# ML estimates for real and hypothetical materials (not calculations)

Calculations on hexagonal RbCeTe2 (No. 194) with ML-HSE06 yield an estimated band-gap energy of 2.55 eV. Calculations on Cu2AuO4 (C2/c) with ML-HSE06 yield an estimated band-gap energy of 1.20 eV. With ML-HSE06, we obtain for monoclinic Al21InGa2N24 (No. 8) an estimated band-gap energy of 4.95 eV. With ML-HSE06, we obtain for triclinic RaSnAsPO8 (No. 2) an estimated band-gap energy of 5.20 eV. Calculations on TlAg2RuCl6 (R-3) with ML-HSE06 yield an estimated band-gap energy of 1.73 eV. Calculations on monoclinic Li3BiV2O6 (No. 12) with ML-HSE06 yield an estimated band-gap energy of 2.18 eV. Calculations on rhombohedral Te7Ru8SeI8 (No. 160) with ML-GW (G0W0@r2SCAN) yield an estimated band-gap energy of 0.80 eV. With ML-DD-RSH-CAM with spin-orbit coupling, we obtain for trigonal Ga23Ni2Mg12P11 (No. 156) an estimated band-gap energy of 0.31 eV. Calculations on cubic KAlO2 (No. 227) with ML-GW (G0W0@r2SCAN) yield an estimated band-gap energy of 6.64 eV. Calculations on hexagonal CsHoO2 (No. 194) with ML-HSE06 (remark: 4f levels left out) yield an estimated band-gap energy of 4.26 eV. Calculations on MgBe2As2O8 (P-3) with ML-HSE06 yield an estimated band-gap energy of 5.88 eV. With ML-DD-r2SCANH with spin-orbit coupling, we obtain for orthorhombic Zn2HfO5 (No. 44) an estimated band-gap energy of 5.73 eV. Calculations on monoclinic Ca2La2Mn2Te2SeO8 (No. 15) with ML-HSE06 yield an estimated band-gap energy of 1.75 eV. Calculations on monoclinic Ba8CdSn7O16 (No. 8) with ML-HSE06 yield an estimated band-gap energy of 1.78 eV. With ML-HSE06, we obtain for orthorhombic Pb2LaF7 (No. 42) an estimated band-gap energy of 6.07 eV. Calculations on Ag2BiBTe4 (I-42m) with ML-HSE06 with spin-orbit coupling yield an estimated band-gap energy of 0.36 eV. Calculations on tetragonal Y6Sc12Mn2Ge6Sb3Ru25 (No. 115) with ML-HSE06 yield an estimated band-gap energy of 0.00 eV. Calculations on Cs2Zr(BO3)2 (R-3m) with ML-GW (G0W0@r2SCAN) yield an estimated band-gap energy of 6.38 eV. Calculations on rhombohedral Be2In3BO8 (No. 146) with ML-HSE06 yield an estimated band-gap energy of 3.84 eV. With ML-DD-RSH-CAM with spin-orbit coupling, we obtain for monoclinic Zn3Cu(OH)6F2 (No. 12) an estimated band-gap energy of 6.83 eV. With ML-HSE06, we obtain for NbOClBr2 (Pbcn) an estimated band-gap energy of 3.08 eV. With ML-HSE06, we obtain for monoclinic La2CoC2 (No. 12) an estimated band-gap energy of 0.00 eV. Calculations on monoclinic Li3CuSiRhSe7 (No. 6) with ML-HSE06 yield an estimated band-gap energy of 0.00 eV. Calculations on tetragonal Cs2EuCdSb2 (No. 115) with ML-HSE06 yield an estimated band-gap energy of 1.08 eV.